Estimated by a model fitted to DFT

According to ML-estimated HSE06, a defect pair of a vacant Ti site and W on the Ti site in anatase titanium dioxide [I41/amd] (remark: shallow levels aren't counted) has a transition level below conduction band (+2/-2) of 2 eV.

At the ML-predicted HSE06 level, a defect pair of interstitial F and Sr on the C site in 4H-silicon carbide (remark: shallow levels aren't counted) shows a transition level below conduction band (-1/-2) of 0.59 eV.

According to ML-predicted HSE06, a defect pair of interstitial Fe and interstitial C in α-quartz silica [P3221] (remark: shallow levels aren't counted) has a transition level below conduction band (+3/+2) of 7.31 eV.

At the ML-estimated HSE06 level, As on Zr's site next to a vacancy of Hf in HfZrO4 [Pc] (an ordered alloy) (remark: shallow levels aren't counted) shows a transition level below conduction band (+1/0) of 4.18 eV.

At the ML-HSE06 level, a defect pair of a vacant O site and Ag on the Si site in hafnon (hafnium silicate) (remark: shallow levels aren't counted) shows a transition level below conduction band (0/-1) of 5.38 eV.

At the estimated HSE06 level, a defect pair of interstitial Fe and interstitial Be in corundum (aluminum oxide) (remark: shallow levels aren't counted) shows a transition level below conduction band (+3/+2) of 4.44 eV.

According to surrogate HSE06, F on N's site next to In on B's site in h-BN [P63/mmc] (remark: shallow levels aren't counted) has a transition level below conduction band (0/-1) of 0.91 eV.

At the estimated HSE06 level, a defect pair of Sn on the Si site and Ge on the Si site in β-silicon nitride (remark: shallow levels aren't counted) shows a transition level below conduction band (0/-2) of 1.58 eV.

At the ML-estimated HSE06 level, a defect pair of interstitial Na and F on the P site in indium phosphide (remark: shallow levels aren't counted) shows a transition level below conduction band (+1/0) of 0.04 eV.

According to ML-HSE06, a defect pair of a substitutional Pt dopant and a substitutional Ge dopant in silicon (remark: shallow levels aren't counted) has a transition level below conduction band (+1/0) of 0.8 eV.

At the estimated HSE06 level, a defect pair of Ti on the Ga site and Re on the Ga site in gallium nitride (remark: shallow levels aren't counted) shows a transition level below conduction band (+4/+3) of 3.03 eV.